{"formula": "KCuO", "sg": "Pnma", "case": "(100) face", "xc": "ML-r2SCAN", "ionization potential (IP) [eV]": 2.53}
{"formula": "Rb₈TiO₆", "sg": "R3̄", "case": "(101̄1) face", "xc": "ML-r2SCAN+rVV10", "ionization potential (IP) [eV]": 1.88}
{"formula": "LiAl₂TaN₄", "sg": "Pmn2₁", "case": "(010) face", "xc": "ML-r2SCAN", "ionization potential (IP) [eV]": 5.52}
{"formula": "MgZn₄Si₄O₁₃", "sg": "P6₃/m", "case": "(0001) face", "xc": "ML-r2SCAN", "ionization potential (IP) [eV]": 6.45}
{"formula": "SnMg₂F₆", "sg": "P4₂/mnm", "case": "(110) face", "xc": "ML-r2SCAN", "ionization potential (IP) [eV]": 6.74}
{"formula": "La3Y3ScIn3S15", "sg": "Pnma", "case": "(101) surface", "xc": "ML-r2SCAN+rVV10", "ionization potential (IP) [eV]": 5.55}
{"formula": "MnW6O12", "sg": "R-3", "case": "(01-12) surface", "xc": "ML-r2SCAN", "ionization potential (IP) [eV]": 5.04}
{"formula": "Ca4Mg14ZnBr6O34", "sg": "Cc", "case": "(010) surface", "xc": "ML-r2SCAN", "ionization potential (IP) [eV]": 5.39}
{"formula": "Li₂HgZnI₄", "sg": "I4̄2m", "case": "(112) face", "xc": "ML-r2SCAN+rVV10", "ionization potential (IP) [eV]": 5.97}
{"formula": "Fe₆Ta₄O₁₉", "sg": "P3̄1m", "case": "(101̄0) face", "xc": "ML-r2SCAN", "ionization potential (IP) [eV]": 6.59}
{"formula": "Co₂LaAu₃O₆", "sg": "C2/m", "case": "(100) face", "xc": "ML-r2SCAN+U", "ionization potential (IP) [eV]": 4.62}
{"formula": "CuSrO₂", "sg": "R3̄m", "case": "(0001) face", "xc": "ML-r2SCAN+U", "ionization potential (IP) [eV]": 3.74}
{"formula": "Ba₃In₂P₄", "sg": "C2/c", "case": "(101) face", "xc": "ML-r2SCAN+rVV10", "ionization potential (IP) [eV]": 3.69}
{"formula": "Ce₃ZrO₈", "sg": "Pm3̄m", "case": "(100) face", "xc": "ML-r2SCAN+rVV10", "ionization potential (IP) [eV]": 6.36}
{"formula": "HoSbS3", "sg": "P21/m", "case": "(20-1) surface", "xc": "ML-r2SCAN+D4", "remark": "4f levels left out", "ionization potential (IP) [eV]": 5.77}
{"formula": "AgCuS", "sg": "Cmcm", "case": "(001) face", "xc": "ML-r2SCAN+rVV10", "ionization potential (IP) [eV]": 4.98}
{"formula": "Pb₈Te₄Ti₃SiO₂₄", "sg": "I4mm", "case": "(100) face", "xc": "ML-r2SCAN", "ionization potential (IP) [eV]": 5.57}
{"formula": "TlS(SH)", "sg": "R3m", "case": "(112̄0) face", "xc": "ML-r2SCAN+rVV10", "ionization potential (IP) [eV]": 5.23}
{"formula": "In₂S₃", "sg": "Fddd", "case": "(111) face", "xc": "ML-r2SCAN+rVV10", "ionization potential (IP) [eV]": 6.32}
{"formula": "Cs₃AgPb₄", "sg": "Pmmn", "case": "(011) face", "xc": "ML-r2SCAN+rVV10", "ionization potential (IP) [eV]": 2.30}
{"formula": "Rb₂AgZnF₆", "sg": "I4/mmm", "case": "(103) face", "xc": "ML-r2SCAN", "ionization potential (IP) [eV]": 6.70}
{"formula": "BaPbTi₂O₆", "sg": "C2", "case": "(001) face", "xc": "ML-PBEsol", "ionization potential (IP) [eV]": 4.16}
{"formula": "Ca₆GeN₂Se", "sg": "Fm3̄m", "case": "(110) face", "xc": "ML-r2SCAN", "ionization potential (IP) [eV]": 2.01}
{"formula": "BaSO₄", "sg": "I4₁/a", "case": "(001) face", "xc": "ML-r2SCAN", "ionization potential (IP) [eV]": 6.78}
{"formula": "Ca₂AlGeP", "sg": "P2₁/m", "case": "(100) face", "xc": "ML-r2SCAN", "ionization potential (IP) [eV]": 3.15}
{"formula": "SrGeSe2", "sg": "Pnma", "case": "(100) surface", "xc": "ML-r2SCAN+rVV10", "ionization potential (IP) [eV]": 5.09}
{"formula": "RbFeO₂", "sg": "P6̄2c", "case": "(0001) face", "xc": "ML-r2SCAN+rVV10", "ionization potential (IP) [eV]": 2.92}
{"formula": "C₆H₁₂MnN₈O₂", "sg": "C2/c", "case": "(100) face", "xc": "ML-r2SCAN", "ionization potential (IP) [eV]": 4.19}
{"formula": "Bi₂Ca₄O₉", "sg": "P3̄c1", "case": "(0001) face", "xc": "ML-r2SCAN+rVV10", "ionization potential (IP) [eV]": 4.38}
{"formula": "MgBe6C2N2", "sg": "R-3m", "case": "(10-14) surface", "xc": "ML-r2SCAN", "ionization potential (IP) [eV]": 3.48}
{"formula": "Ag₃YO₃", "sg": "P2₁3", "case": "(110) face", "xc": "ML-r2SCAN", "ionization potential (IP) [eV]": 5.25}
{"formula": "InAl3SbAs3", "sg": "R3m", "case": "(0001) surface", "xc": "ML-r2SCAN+rVV10", "ionization potential (IP) [eV]": 4.99}